We used a machine-learned model to estimate what the named method would give for every value below; these are not calculations or measurements. Some random noise has been added.

Question: For an yttrium–beryllium defect pair (Y<sub>Si</sub>–Be<sub>Ge</sub>) in zinc blende Si<sub>0.5</sub>Ge<sub>0.5</sub> (#216, alloy with ordered site occupancy), what is the binding energy (positive = bound) for neutral defects in ML-DFT-HSE06? Answer: about 1.40 eV.
For the pair binding energy for neutral pair from neutral constituents (energy released on pairing) of a defect pair of aluminum at an interstitial site and a silver substitutional in α-germanium, ML-DFT-HSE06 yields 2.5 eV.
Based on ML-DFT-HSE06, the binding energy (positive if they attract) (between neutral defects) for Sr on a lattice site paired with the N interstitial in Ge is estimated at 2.0 eV.
Within ML-DFT-HSE06, the binding energy of the complex (neutral pair from neutral constituents, positive if bound) for interstitial N next to interstitial Ta in diamond cubic Si (Fd-3m) comes to 2.4 eV.
Turning to the Sr$_{\mathrm{Ge}}$–Cl$_{\mathrm{Ge}}$ pair in diamond-cubic germanium (Fd$\bar{3}$m), the ML-DFT-HSE06 binding energy for neutral defects (positive if bound) amounts to 3.1 eV.
Modelling diamond cubic Si (Fd-3m) containing the fluorine interstitial attached to a vacancy whose nearest neighbours include three Mg with ML-DFT-HSE06, one finds that the interstitial binding energy (relative to the existing neutral cluster and a distant neutral interstitial, positive if bound) is 3.7 eV.
The ML-DFT-HSE06 result for the binding energy (positive if they attract) (between neutral defects) of the niobium-lithium pair (Nb<sub>Ge</sub>–Li<sub>i</sub>) in diamond-cubic germanium is 0.5 eV.
